Estimates, from a fitted model

ML-estimated static dielectric constant
SmScTi2O7 46.8
TbZn2FeO5 15.9
Rb2MoO3 9.1
PrH9S2O12 6.9
CaTi4Ni3O12 56
Ca(ClO3)2 5.4
Sr8Yb8TiO22 19.8
Nd1.6Sm0.4O3 21.5
NdAgO2 (#14) 11.4
LiNbCoO4 16.3
Li4CeTiO6 22.6
BaTi2PbS6 63
HoNb0.4P0.6O4 11.8
LiVPbO4 22.8
Y6Ag4Te3Pb2O10 25.6
Ca0.6Fe0.4O 14.0
Ba2La0.94Pr0.06SbO6 20.7
Tl0.4Ba2Cu2.6O6 16.7
Ca0.23Sr0.77MnO3 41.5
Sc2Ba3Ge3O12 12.6
CaHgSe2 19.9
LaEuZn2As2O2 21.1
Sr2HoNbO6 28.3
KLuP4O12 6.1